La5Ru2Sb in R-3; ML-r2SCAN meta-GGA; ρ·λ 35 ×10⁻¹⁶ Ω m²
Nb2AuCo3 in P63/mmc; ML-r2SCAN meta-GGA; ρ·λ 20 ×10⁻¹⁶ Ω m²
Mg3SbBi2 in C2/c; ML-r2SCAN+rVV10; ρ·λ 22 ×10⁻¹⁶ Ω m²
La2Pd3OIn2 in P3m1; ML-r2SCAN meta-GGA; ρ·λ 17 ×10⁻¹⁶ Ω m²
VZn6Te in P4/mmm; ML-r2SCAN meta-GGA; ρ·λ 25 ×10⁻¹⁶ Ω m²
Sc4Ga5Al in P4/m; ML-r2SCAN meta-GGA; ρ·λ 17 ×10⁻¹⁶ Ω m²
KPd2Cu3 in P6/mmm; ML-r2SCAN meta-GGA; ρ·λ 17 ×10⁻¹⁶ Ω m²
NiTi6N4 in Cmcm; ML-r2SCAN meta-GGA; ρ·λ 16 ×10⁻¹⁶ Ω m²
TiFeMn2Ir2Ga2 in P-4m2; ML-r2SCAN meta-GGA; ρ·λ 19 ×10⁻¹⁶ Ω m²
Fe3Au2 in R-3m; ML-r2SCAN meta-GGA; ρ·λ 10 ×10⁻¹⁶ Ω m²
Zr3Ti2Sn3 in P63/mcm; ML-r2SCAN meta-GGA; ρ·λ 30 ×10⁻¹⁶ Ω m²
Ca2PtIn8 in P4/mmm; ML-r2SCAN meta-GGA; ρ·λ 16 ×10⁻¹⁶ Ω m²
CeMn2Si2 in I4/mmm; ML-r2SCAN meta-GGA; ρ·λ 33 ×10⁻¹⁶ Ω m²
W6NbMo5 in Cmmm; ML-r2SCAN meta-GGA; ρ·λ 9 ×10⁻¹⁶ Ω m²
Sc6RhTe2 in R-3m; ML-r2SCAN+rVV10; ρ·λ 27 ×10⁻¹⁶ Ω m²
La3Ta3Ga2Mo2C5 in P3m1; ML-r2SCAN meta-GGA; ρ·λ 26 ×10⁻¹⁶ Ω m²
HfPa5Bi5 in C2/m; ML-r2SCAN meta-GGA; ρ·λ 36 ×10⁻¹⁶ Ω m²
Ti3Ni7As4 in C2/m; ML-r2SCAN meta-GGA; ρ·λ 26 ×10⁻¹⁶ Ω m²
Ca2MgRh4Cd3 in P-4m2; ML-r2SCAN meta-GGA; ρ·λ 20 ×10⁻¹⁶ Ω m²
YSn2Al in Pnma; ML-r2SCAN meta-GGA; ρ·λ 34 ×10⁻¹⁶ Ω m²
YCu5Si3 in Cmcm; ML-r2SCAN meta-GGA; ρ·λ 17 ×10⁻¹⁶ Ω m²
Sc14LaIn in Immm; ML-r2SCAN meta-GGA; ρ·λ 36 ×10⁻¹⁶ Ω m²
Ba12Fe6Sb in Im-3; ML-r2SCAN meta-GGA; ρ·λ 68 ×10⁻¹⁶ Ω m²
Ga6AgGe in I4/mmm; ML-r2SCAN meta-GGA; ρ·λ 9 ×10⁻¹⁶ Ω m²
BaMgIrGa2 in Imm2; ML-r2SCAN meta-GGA; ρ·λ 18 ×10⁻¹⁶ Ω m²
Fe15GaZn4 in P4/mmm; ML-r2SCAN meta-GGA; ρ·λ 14 ×10⁻¹⁶ Ω m²
Nb6Mo5Al in Immm; ML-r2SCAN meta-GGA; ρ·λ 13 ×10⁻¹⁶ Ω m²
CrZrAlC in P-3m1; ML-r2SCAN meta-GGA; ρ·λ 26 ×10⁻¹⁶ Ω m²
Pd6Cu2Ca in Fmmm; ML-r2SCAN meta-GGA; ρ·λ 12 ×10⁻¹⁶ Ω m²
Sr2Bi2B8Ir5Rh5 in Fmmm; ML-r2SCAN meta-GGA; ρ·λ 28 ×10⁻¹⁶ Ω m²
InGa3NiIr4Rh4 in P4/mmm; ML-r2SCAN meta-GGA; ρ·λ 15 ×10⁻¹⁶ Ω m²
Cu3In(RuO4)4 in Pm; ML-r2SCAN+U; ρ·λ 56 ×10⁻¹⁶ Ω m²